About these data: all values are estimated by a machine-learned model of the named method and are neither calculated nor measured. Some random noise has been added.

The pairwise binding energy that ML-estimated HSE06 assigns to SnO2 containing a single Li atom replacing Sn and interstitial Pd as nearest neighbours (remark: all defects neutral) is 6.57 eV.
Within the ML-estimated HSE06 approximation, the pairwise binding energy for an extra S atom between lattice sites as a nearest neighbour of Sc occupying one Si site in SiC (F-43m) (remark: all defects neutral) takes the value 1.4 eV.
At the ML-estimated HSE06 level, the pairwise binding energy for the nearest-neighbour pair of the Se_O substitutional defect and substitutional Bi on the Sc site in bixbyite Sc2O3 (remark: all defects neutral) is 0.4 eV.
Property: neutral-pair binding energy (positive when the pair is more stable than its separate neutral parts); system: the Pd interstitial and the Na_i defect in adjacent positions in the TiO2 (I41/amd) lattice; ML-estimated HSE06 value: 0.7 eV.
We report the ML-estimated HSE06 defect binding energy (pair and separate parts all uncharged, positive means bound) for a single Al interstitial next to the Pt_Si substitutional defect in Si2N2O (Cmc21) as 9.0 eV.
In the case of the 1NN complex of the Be-on-Ga substitution with the V_Ga defect in In0.5Ga0.5As, with In and Ga in alternate (001) planes (the real alloy is mostly random), the pair binding strength (energy by which the neutral pair lies below its separate neutral constituents) from ML-estimated HSE06 is 0.4 eV.
Our ML-estimated HSE06 estimate of the pairwise binding energy for Na at an interstitial site with one Au atom in an interstitial position as its nearest neighbour in zinc-blende GaP (remark: all defects neutral) is 1.63 eV.
